ML estimates:

When amorphous Y20Zr4Ni4N72 is calculated with ML-DFT (r2SCAN) (remark: a learned potential made the glass), the volumetric mass density is 4.9 g cm⁻³.

When amorphous Y0.73Al0.27O0.83N0.447 is calculated with ML-r2SCAN+rVV10 (remark: a learned potential made the glass), the volumetric mass density is 4.7 g cm⁻³.

We ran ML-r2SCAN+rVV10 on amorphous Si0.65Ba0.35O1.348N0.201 (remark: a learned potential made the glass) and found that its volumetric mass density is 3.8 g cm⁻³.

When amorphous Si49Al33B18 oxynitride with 80% N is calculated with ML-r2SCAN+rVV10 (remark: a learned potential made the glass), the volumetric mass density is 2.9 g cm⁻³.

When amorphous La0.87Nb0.05Si0.05Al0.03O0.804N0.514 is calculated with ML-r2SCAN+rVV10 (remark: a learned potential made the glass), the volumetric mass density is 6.0 g cm⁻³.

When amorphous Sb28Te72 is calculated with ML-r2SCAN+rVV10 (remark: a learned potential made the glass), the volumetric mass density is 5.9 g cm⁻³.

When amorphous La58Lu42 oxide is calculated with ML-r2SCAN+rVV10 (remark: a learned potential made the glass), the volumetric mass density is 7.4 g cm⁻³.

When amorphous (SiO2)0.817(Sc2O3)0.101(Lu2O3)0.083 is calculated with ML-r2SCAN+rVV10 (remark: a learned potential made the glass), the volumetric mass density is 3.4 g cm⁻³.